Within ML-r2SCAN, K<sub>3</sub>Sc(BO<sub>3</sub>)<sub>2</sub> (P-3m1) is found to have an effective mass of a hole (m*<sub>h</sub>) of 1.86 m0.
Within ML-r²SCAN+rVV10, ordered In<sub>3</sub>AsSe<sub>2.5</sub>S<sub>0.5</sub> (P1) (remark: without LO-TO splitting) is found to have a highest phonon wavenumber at q = 0 (without LO–TO splitting) of 308 1/cm.
Within ML-HSE06, La6As6S17 (P21212) is found to have an estimated energy band gap of 1.84 eV.
Dy<sub>2</sub>ScTa<sub>3</sub>S<sub>9</sub> (P4/mmm) was studied in ML-PBEsol, where its incompressibility equals 98 GPa.